Machine-learning estimates, not calculations

With ML-estimated HSE06, we obtain for the first-neighbour pair formed by Fe occupying one Hf site and a single S atom replacing O in monoclinic HfO2 a binding energy, neutral complex from neutral partners of 1.97 eV.

Calculations on Zr on Al's site next to interstitial C in α-Al2O3 with estimated HSE06 yield a binding energy for Zr_Al(+1) + C_i(0) → Zr_Al–C_i(+1) of 0.93 eV.

Calculations on the Ge_C-Ge_Si complex in 4H-SiC with surrogate HSE06 yield a neutral-state association energy of -0.1 eV.

With estimated HSE06, we obtain for substitutional S on the O sublattice paired with a Si atom at an interstitial site in α-quartz SiO2 a complex binding energy, S_O(0) + Si_i(0) → S_O–Si_i(0) of 0.82 eV.

Calculations on a single Se atom replacing N as a nearest neighbour of substitutional C on the Ga site in wurtzite GaN with surrogate HSE06 yield a binding energy associated with C_Ga(+1) + Se_N(+1) + e⁻ → C_Ga–Se_N(+1) of 1.16 eV.

Calculations on the Ca_In-F_i complex in bixbyite In2O3 [Ia-3] with estimated HSE06 yield a binding energy of the -2 complex of -0.02 eV.

Calculations on substitutional germanium on the silicon sublattice next to a chlorine interstitial in silicon with ML-predicted HSE06 yield a binding energy of the pair in charge state +1 of -0.05 eV.

Calculations on the first-neighbour pair formed by Ca on the Zr sublattice and the P_O substitutional defect in monoclinic ZrO2 with ML-HSE06 yield a binding energy (positive if they attract) (Fermi level at the host's own trapped hole's level) of 0.98 eV.